Machine-learning estimates, not calculations

| crystal | symmetry | system | method | remark | -2/-4 level relative to the VBM [eV] |
|---|---|---|---|---|---|
| monoclinic HfO2 | P21/c | As_Hf-Lu_Hf complex | estimated HSE06 | shallow levels aren't counted | 5.08 |